Estimated by a model fitted to DFT

P6/mmm ThIr5(11-21) on Fm-3m LaMg3(111) was studied in ML-r²SCAN+rVV10, where its ideal work of separation (W_sep) equals 3.92 J/m^2.

Within ML-r²SCAN+rVV10, R-3m LiRhO2(10-14) on R-3m KSmS2(10-14) is found to have an ideal work of separation (W_sep) of 1.05 J/m^2.

Within ML-r²SCAN+rVV10, Mo5Si3(100) covered by V3Sb(100) is found to have an ideal work of separation (W_sep) of 4.43 J/m^2.

Fm-3m Tl2PtCl6(111) on Fm-3m K2PdCl6(111) was studied in ML-r²SCAN+rVV10, where its ideal work of separation (W_sep) equals 0.33 J/m^2.